Learned estimates of DFT results for materials that may not exist (not simulated directly)

| Crystal | Method | Remark | Elastic modulus [GPa] |
|---|---|---|---|
| (WO3)0.87(B2O3)0.13 glass | ML-r2SCAN+rVV10 | a learned potential made the glass | 37 |
| (SnO2)0.592(In2O3)0.275(Ga2O3)0.134 glass | ML-r2SCAN+rVV10 | a learned potential made the glass | 119 |
| Sr0.65Si0.28B0.07O0.526N0.526 glass | ML-r2SCAN+rVV10 | a learned potential made the glass | 64 |
| amorphous Ta65Cr29La6 oxide | ML-r2SCAN+rVV10 | a learned potential made the glass | 78 |